Surrogate-model predictions

| crystal | system | theory | result |
|---|---|---|---|
| wurtzite AlN | Na on the Al sublattice in the first coordination shell of one S atom in place of a host N atom | ML-HSE06 | binding energy evaluated at the conduction band's bottom 1.15 eV |
| fluorite CaF2 | substitutional Li on the Ca sublattice paired with N at a F site | surrogate HSE06 | binding energy associated with Li_Ca(0) + N_F(+3) → Li_Ca–N_F(+3) 2.23 eV |
| 4H-SiC | zinc atom occupying a silicon site paired with interstitial fluorine | ML-predicted HSE06 | binding energy (positive if they attract) (Fermi level at the conduction band's bottom) -0.76 eV |
| wurtzite GaN | nearest-neighbor pair of Y in place of one Ga atom and Ba on the Ga site | ML-estimated HSE06 | association energy for Ba_Ga(-1) + Y_Ga(0) → Ba_Ga–Y_Ga(-1) 0.04 eV |